Learned estimates of DFT results (not calculations).

At the ML-r²SCAN+rVV10 level, the (110) monoclinic Tl<sub>2</sub>Ge<sub>2</sub>TeS<sub>4</sub> surface (space group No. 15) shows an ionization energy of 5.41 eV.
According to ML-r2SCAN, the (023) orthorhombic Ca<sub>3</sub>Bi<sub>5</sub> surface (space group No. 63) has a surface energy γ of 0.40 J/m2.
At the ML-r²SCAN with HSE06 band edges level, Sn replacing Bi (Sn<sub>Bi</sub>) in triclinic PbBi<sub>6</sub>O<sub>12</sub> (space group No. 1) (Δμ at the growth limit of lowest defect ΔH<sub>f</sub>) (remark: further charges may be stable) shows a formation energy (E<sub>F</sub> = E<sub>g</sub>/2) of 1.41 eV.
According to ML-r²SCAN+rVV10, a neutral Se vacancy in AcScBeSe4 (space group Imma) (Se-rich) has a defect formation enthalpy ΔH<sub>f</sub> of 3.09 eV.
According to ML-PBE0, rhombohedral KScTi<sub>2</sub>O<sub>6</sub> (space group No. 148) has a static dielectric constant of 16.8.
At the ML-r²SCAN+rVV10 level, monolayer α-In2Se3 (tetrahedral In down) on PdBi2 shows a work of adhesion W<sub>adh</sub> for rigid separation of 0.32 J/m2.
According to ML-r²SCAN+rVV10 with HSE06 band edges, the SrMoO<sub>4</sub> (112) (scheelite structure)/Ni (111) interface has a barrier height Φ<sub>Bn</sub> of 1.06 eV.
According to ML-r2SCAN, orthorhombic MnNi<sub>5</sub>Ir<sub>6</sub> (space group No. 71) has an estimated band-gap energy of 0.00 eV.